Machine-learning estimates, not calculations

formula  space group  system  functional  result
alpha-Al2O3  -  nearest-neighbor pair of a Zr_Al substitution and Ta substituting for Al  surrogate HSE06  energy gain upon Ta_Al(+2) + Zr_Al(+1) → Ta_Al–Zr_Al(+3) -0.71 eV
silicon  -  nearest-neighbor pair of a K_Si substitution and an Ag_Si substitution  ML-predicted HSE06  binding energy when E_F lies at the valence band's top 2.03 eV
wurtzite GaN  -  Ca_Ga-Ta_Ga pair  ML-predicted HSE06  binding energy of the neutral pair 3.2 eV
cubic GaAs  -  Be on Ga's site next to interstitial Cl  ML-predicted HSE06  binding energy (Fermi level at mid-gap) 0.82 eV
HfO2  Pca21  substitutional As on the O site directly beside one Hf atom in an interstitial position  ML-predicted HSE06  neutral complex dissociation energy 3.17 eV
B4 ZnO  -  As on Zn's site next to Se on O's site  ML-HSE06  binding energy (attraction positive) for As_Zn(+3) + Se_O(0) → As_Zn–Se_O(+3) 0.16 eV
4H-SiC  -  single B atom replacing C immediately neighbouring Sn occupying one C site  surrogate HSE06  binding energy when E_F lies at the conduction band's bottom 0.12 eV
HfSiO4  I41/amd  Mg replacing a Hf atom paired with a Hf atom at an interstitial site  ML-predicted HSE06  charge-neutral pair binding energy 11.91 eV
germanium  -  P_Ge substitution next to Zn replacing a Ge atom  ML-estimated HSE06  binding energy for P_Ge(+1) + Zn_Ge(-2) → P_Ge–Zn_Ge(-1) 0.9 eV
alpha-quartz SiO2  P3221  As_O substitution paired with a nitrogen atom occupying an oxygen site  surrogate HSE06  energy released by the reaction As_O(0) + N_O(-1) → As_O–N_O(-1) 0.67 eV
monoclinic ZrO2  -  C_i-H_i pair  estimated HSE06  reaction energy gain for C_i(+4) + H_i(+1) → C_i–H_i(+5) -0.32 eV
bixbyite In2O3  -  Zn at an In site paired with a vacancy on the O site  estimated HSE06  energy lowering upon pairing, Zn_In(0) + v_O(+2) → Zn_In–v_O(+2) 0.85 eV
HfZrO4  Pc  barium replacing a hafnium atom paired with silicon on the hafnium site, an ordered alloy  ML-predicted HSE06  association energy for Ba_Hf(-2) + Si_Hf(0) → Ba_Hf–Si_Hf(-2) 1.07 eV